Machine-learning estimates, not calculations

ML-predicted HSE predicts that N on P's site next to Sc on In's site in zinc-blende InP in F-43m has a binding energy Eb for Fermi energy at mid-gap (isolated defects minus complex) of 0.2 eV.

ML-predicted HSE predicts that the complex formed by the chlorine interstitial and gallium-site zirconium in β-Ga2O3 in C2/m has a binding energy Eb for Fermi level at the host's own trapped hole's level (isolated defects minus complex) of -0.18 eV.

surrogate HSE predicts that the complex formed by hafnium-site iron and hafnium-site calcium in monoclinic HfO2 in P2_1/c has a binding energy Eb for Fermi level at the host's own trapped hole's level (isolated defects minus complex) of 0.49 eV.

ML-HSE gives the complex formed by cadmium-site gallium and cadmium-site aluminum in zinc-blende CdTe in F-43m a binding energy Eb for neutral defects (isolated defects minus complex) of -0.2 eV.